formula & symmetry & method & remark & result \\
\hline
CaRh2Bi & P4/mmm & ML-r2SCAN+rVV10 & - & absorptive part ε_2 of the interband dielectric function averaged from 800 to 2500 nm 27.6 \\
Sc2PdTe & No. 63 & ML-r²SCAN & - & unscreened Drude plasma energy 2.76 eV \\
La2Lu3Ti8Mn3O24 & No. 1 & ML-r²SCAN & - & net magnetization 0.092 μB/atom \\
AcMnTeO6 & No. 155 & ML-r2SCAN+U & - & index of refraction (n) 2.01 \\
Mg3Rh2Y3 & Immm & ML-r²SCAN & probably metallic, and in good metals electrons carry most of the heat & minimum lattice thermal conductivity 0.630 W/m·K \\
ScNb2Al3 & No. 44 & ML-r²SCAN & - & absorptive part ε_2 of the interband dielectric function averaged from 800 to 2500 nm 38.6 \\
ScTaN2 & No. 194 & ML-r²SCAN & - & resistivity × MFP along the best axis 306 ×10⁻¹⁶ Ω m² \\
BaSr2Pt6 & P6/mmm & ML-r²SCAN & - & absorptive part of the interband relative permittivity at 0.75 eV 16.7 \\